Wherever a method is named below, the value is a machine-learned estimate of what it would give, not a calculation or measurement. Some random noise has been added.

Within ML-estimated HSE06, the pairing energy (isolated neutral defects minus neutral pair, positive if bound) for the nearest-neighbour configuration of the Ge monovacancy and a single Al interstitial in SiGe (F-43m) comes to 4.1 eV.
Property: bulk-to-interface segregation energy; system: Ti at an interstitial site at the boundary between Ge(001) and a film of PdSi (MnP type) (remark: an idealized interface); ML-estimated r2SCAN value: -2.65 eV.
Note on the Mo_i defect adjacent to the F interstitial in GaN (P63mc): pair dissociation energy (energy needed to split the neutral pair into isolated neutral defects) with ML-estimated HSE06 is 4.0 eV.
In the ML-estimated HSE06 description of a vacancy on the Zn sublattice in the first coordination shell of the Au_Zn substitutional defect in wurtzite ZnO, the pair binding energy (energy of the isolated neutral defects minus that of the neutral pair) is 0.2 eV.
ML-estimated r2SCAN puts the film-substrate work of separation (including relaxation, with the impurity remaining on the surface where it is more stable) for a layer of Sn(100) on a substrate of β-gallia-type Ga2O3(100) with 7.3 atoms/nm² of O sandwiched between them (remark: not checked against measurements) at 0.2 J/m².
In ML-estimated HSE06, the pair stabilization energy (energy saved by combining two neutral defects into a neutral complex) associated with one Ag atom in an interstitial position paired with one F atom in place of a host O atom at nearest-neighbour distance in Ga2O3 is 0.1 eV.
Modelling amorphous Ta0.9Nb0.1O2.5 on Si(001) with the vanadium interstitial at the interface (remark: an idealized interface; a learned potential made the glass) with ML-estimated r2SCAN, one finds that the segregation energy (negative when the best interface site is more stable than a site inside the semiconductor) is 0.0 eV.
If you need the bulk-to-interface segregation energy for a single S interstitial at the Nb/Si(110) interface (remark: an idealized interface), ML-estimated r2SCAN gives about -1.59 eV.
